Machine-learning estimates, not calculations

diamond, S on the C sublattice and the Te_C substitutional defect side by side; ML-predicted HSE06; binding energy for S_C(-1) + Te_C(0) → S_C–Te_C(-1): 3.49 eV
sinoite (Si2N2O), Cl_O-Mg_Si complex; estimated HSE06 (remark: shallow levels aren't counted); transition level for -1/-3 relative to the VBM: 5.94 eV
m-HfO2, nearest-neighbour configuration of interstitial O and a single Cu interstitial; ML-estimated HSE06 (remark: shallow levels aren't counted); +3/+2 thermodynamic level (from VBM): 0.64 eV
θ-Al2O3, single Te atom replacing O and a single S atom replacing O on neighbouring sites; surrogate HSE06 (remark: shallow levels aren't counted); ε(+2/+1) above the valence band maximum: 1.96 eV
MgO (space group Fm-3m), single Hf atom replacing Mg adjacent to one Be atom in place of a host Mg atom; ML-estimated HSE06; binding energy (positive if they attract) (Be_Mg(0) + Hf_Mg(+2) → Be_Mg–Hf_Mg(+2)): 0.41 eV
rutile SnO2, Mn interstitial immediately neighbouring substitutional Sb on the Sn site; surrogate HSE06 (remark: shallow levels aren't counted); +5/+4 thermodynamic level (from VBM): 0.33 eV
zircon, ZrSiO4, Li at an interstitial site immediately neighbouring one Cd atom in place of a host Zr atom; estimated HSE06; binding energy in the neutral charge state: 6.14 eV
WSe2 (space group P63/mmc), interstitial In atom [+1], bulk 2H; ML-estimated r2SCAN; energy barrier for diffusion (excluding formation): 1.48 eV
monoclinic ZrO2, H interstitial beside Si in place of one O atom; ML-estimated HSE06 (remark: shallow levels aren't counted); +7/+5 thermodynamic level below the CBM: 3.19 eV
h-BN (space group P63/mmc), 1NN complex of the Co interstitial with the N-on-B substitution; ML-predicted HSE06 (remark: shallow levels aren't counted); depth of the +2/+1 level below the CBM: 5.18 eV
cubic Y2O3 (space group Ia-3), interstitial K adjacent to an extra Mn atom between lattice sites; ML-estimated HSE06 (remark: shallow levels aren't counted); energy of the +3/+2 transition below the conduction band bottom: 3.3 eV
BAs (space group F-43m), Cu(i) with charge -1, zinc-blende; estimated r2SCAN; hopping barrier for long-range diffusion: 1.19 eV
zinc-blende InP (space group F-43m), nearest-neighbour configuration of Mg on the In sublattice and an extra Fe atom between lattice sites; estimated HSE06; neutral binding energy: 1.54 eV
Ga2O3 (space group C2/m), Pd interstitial [+2], β-phase; ML-predicted HSE06; energy barrier for diffusion (excluding formation): 0.93 eV
zinc-blende SiGe, Sb_Si-Cu_i complex, an ordered alloy; ML-predicted HSE06; neutral binding energy: 0.67 eV
hexagonal La2O3, substitutional Mn on the La site directly beside substitutional Li on the La site; ML-HSE06 (remark: shallow levels aren't counted); ε(+1/-1) above the valence band maximum: 1.33 eV
zinc-blende GaAs, complex of Cl on the As site and a Se_As substitution; ML-predicted HSE06; binding energy for Cl_As(+2) + Se_As(+1) → Cl_As–Se_As(+3): -0.48 eV
TiO2 (space group I41/amd), Te migration by the interstitial mechanism, anatase, charge 0; estimated HSE06; diffusion barrier: 1.04 eV
β-Si3N4 (space group P63/m), single Zr atom replacing Si next to an extra K atom between lattice sites; estimated HSE06; energy lowering upon pairing, Zr_Si(0) + K_i(+1) → Zr_Si–K_i(+1): 0.3 eV
HfZrO4 (space group Pc), 1NN complex of W occupying one Zr site with the Ba_Zr substitutional defect, an ordered alloy; ML-predicted HSE06; pair binding energy (Ba_Zr(-2) + W_Zr(-1) → Ba_Zr–W_Zr(-3)): -0.12 eV
alpha-quartz SiO2 (space group P3221), Al_Si substitutional defect and the Si vacancy on neighbouring sites; estimated HSE06 (remark: shallow levels aren't counted); -4/-5 level, VBM-referenced: 6.27 eV
diamond cubic Si, Ni at an interstitial site immediately neighbouring Ag occupying one Si site; ML-HSE06; binding energy for Ag_Si(+1) + Ni_i(0) → Ag_Si–Ni_i(+1): 0.84 eV
4H-SiC, Cu_C substitutional defect in the first coordination shell of the N_i defect; ML-estimated HSE06; complex binding energy with E_F at the valence band's top: 1.37 eV
rhombohedral LaAlO3, C_O-N_i pair; estimated HSE06 (remark: shallow levels aren't counted); 0/-1 level, VBM-referenced: 3.45 eV